Machine-learning estimates, not calculations

At the ML-estimated r2SCAN level, migration of the Mn interstitial in monoclinic HfO2 (4+ charge state) shows a migration barrier of 2.69 eV. According to surrogate HSE06, In on C's site next to S on C's site in 4H-SiC [P63mc] (remark: shallow levels aren't counted) has a charge-state transition level (0/-) under the CBM of 0.13 eV.